compound; symmetry; functional; remark; amorphous limit of the lattice thermal conductivity [W/m·K]
BePrCsSe₃; Cmcm, No. 63; ML-r2SCAN+rVV10; -; 0.382
CuNOF₄; Cc, No. 9; ML-r2SCAN+U; -; 0.86
Y2MgCo2Si4Ir5; P-4m2; ML-r²SCAN; probably metallic, and in good metals electrons carry most of the heat; 0.93
Au₃AlSc₂Ba₂; I4mm, No. 107; ML-r²SCAN; probably metallic, and in good metals electrons carry most of the heat; 0.371